Read every value below as a machine-learned estimate of what the stated method would give, not as a calculation or measurement. Some random noise has been added.

With surrogate HSE06, the binding energy (separated minus paired, all defects neutral) for Ca substituting for Ti directly beside an extra S atom between lattice sites in SrTiO3 (I4/mcm) is 1.6 eV.
Within the surrogate HSE06 approximation, the incremental interstitial binding energy for the Cr interstitial held at the Sn4V complex in germanium (remark: all defects neutral) takes the value 2.2 eV.
Based on surrogate HSE06, the total association energy (energy released when the vacancy and all dopants come together, all species neutral) for a dopant-vacancy complex of composition PTeV in germanium is estimated at 3.73 eV.
For an overlayer of Pb(111) on Nb-ended NbB2(0001) (aluminium diboride structure) with 4.0 atoms/nm² of Mn at the buried interface (remark: not checked against measurements), surrogate r2SCAN gives the work of separation (relaxed, with the impurity staying on whichever surface gives the lower energy) as 2.5 J/m².
Checked the surrogate r2SCAN energy of segregation (dopant at the optimal interface site minus dopant in the semiconductor) for the Ge-on-Si substitution at the plane of contact between Rh3Se8 and Si(001) (remark: an idealized interface) and got 0.2 eV.
We consider the Ni3Si/SiGe(001) heterointerface hosting an extra Sc atom between lattice sites (remark: an idealized interface), for which the surrogate r2SCAN interface segregation energy is about -3.11 eV.
The neutral binding energy (referenced to the two isolated neutral defects, positive if pairing is favoured) for the P-on-Se substitution next to a single C atom replacing Se in monolayer WSe2, according to surrogate HSE06, is about 1.02 eV.
For a defect pair in polar orthorhombic HfO2 with the N_O substitutional defect next to one F atom in place of a host O atom, the pair binding strength (energy by which the neutral pair lies below its separate neutral constituents) at the surrogate HSE06 level of theory is 3.51 eV.
For the best-site segregation energy of interstitial F at the plane of contact between SrSi and Si(110) (remark: an idealized interface), surrogate r2SCAN yields -3.2 eV.
The value we adopt for the surrogate HSE06 binding energy (separated minus paired, all defects neutral) of the nearest-neighbour configuration of the Cl_S substitutional defect and Br on the S sublattice in ZnS (F-43m) is 0.06 eV.
The surrogate HSE06 pair stabilization energy (energy saved by combining two neutral defects into a neutral complex) for Y on the Si sublattice next to an extra Mn atom between lattice sites in Si is about 2.5 eV.
